Surrogate-model predictions

compound, symmetry, case, method, result
monoclinic HfO2, -, N_O-V_O pair, estimated HSE06, "binding energy, neutral complex from neutral partners 2.88 eV"
3C-carborundum, "F-43m, no. 216", substitutional vanadium on the C site paired with substitutional B on the C site, ML-HSE06, binding energy (positive if they attract) (B_C(0) + vanadium_C(+1) → B_C–vanadium_C(+1)) 0.86 eV